Learned estimates of DFT results.

crystal  symmetry  system  theory  remark  result
Pm$\bar{3}$m ErMg(100)/Amm2 BaTiO$_3$(100) interface  -  -  ML-r²SCAN+rVV10  this method failed a lab check  work of separation 3.5 J/m²
Fe$_2$Cu$_4$Ni$_3$W$_6$Au$_3$  P4mm, tetragonal  -  ML-r²SCAN  -  energy of formation 0.1 eV/atom
Fm$\bar{3}$m LaMg$_3$(100) contact to Fd$\bar{3}$m La$_2$Hf$_2$O$_7$(110)  -  -  ML-r²SCAN+rVV10 with HSE06 band edges  this method failed a lab check  electron barrier 1.3 eV
Sr$_2$RhIrN$_2$  Pmmm, orthorhombic  neutral N monovacancy, μ_N at the N-rich limit  ML-r²SCANh  -  defect formation energy 3.0 eV